Predictions of a model fitted to DFT for real and hypothetical materials

Crystal  Space group  Theory  Conduction-band effective mass [m_e]
CaMgHg4O4F4  P2_1/m  ML-r2SCAN meta-GGA  0.47
Sr2CrNbO6  C2/m  ML-r²SCAN+U  0.71
Ca2CoMo3PdO13  P-1  ML-r²SCAN+U  8.4
AcB2O4Br  Pc  ML-r2SCAN meta-GGA  0.99
Mn3WO6  R-3  ML-r2SCAN meta-GGA  1.90
Cs3ZrF7  Cm  ML-r2SCAN meta-GGA  0.61
CdAu2S4  I41/a  ML-r2SCAN meta-GGA  0.89
TeSe7  Fddd  ML-r²SCAN+rVV10  0.53
La2GeBr2  I-4  ML-r²SCAN+rVV10  0.46
Rb3Rh3Se4S2  Cc  ML-r2SCAN meta-GGA  1.08
LiBe2GaSe4  I-4  ML-r²SCAN+rVV10  0.42
NaRh(PO4)2  R-3  ML-r2SCAN meta-GGA  7.2
SrAl4O7  C2/c  ML-r2SCAN meta-GGA  0.44
BaAuScS3  Pnma  ML-r²SCAN+rVV10  0.89
CaGd2P4O13  Pm  ML-r2SCAN meta-GGA  46
K2NpO4  I4/mmm  ML-r2SCAN meta-GGA  2.47